These calculated values have been blurred a little, so none is exact

Task: estimate the approximate HSE06 result for a single Y atom replacing Hf and Y occupying one Hf site side by side in polar orthorhombic HfO2 (Pca21).
Answer: binding energy (positive if they attract) (Y_Hf(0) + Y_Hf(0) → Y_Hf–Y_Hf(0)) 0.59 eV

Task: estimate the approximate HSE06 result for the 1NN complex of the Ga monovacancy with the F interstitial in wurtzite GaN (remark: v_Ga–F_i can rearrange into a lower defect; F_i can rearrange into a lower defect).
Answer: association energy for v_Ga(0) + F_i(+1) → v_Ga–F_i(+1) 2.87 eV

Q: What does approximate HSE06 give for a complex of carbon at an oxygen site and a hydrogen interstitial in α-Al2O3?
A: The binding energy of the complex formed via C_O(0) + H_i(+1) → C_O–H_i(+1) is 1.7 eV.

Task: estimate the approximate HSE06 result for Ge at a Zr site beside a Cl atom occupying an O site in monoclinic ZrO2.
Answer: binding energy for E_F pinned at the conduction band's bottom 0.31 eV

Q: What does approximate HSE06 give for a complex of substitutional Li on the Ga sublattice and Li in place of one Ga atom in β-Ga2O3?
A: The complex binding energy, Li_Ga(-1) + Li_Ga(0) → Li_Ga–Li_Ga(-1) is 1.27 eV.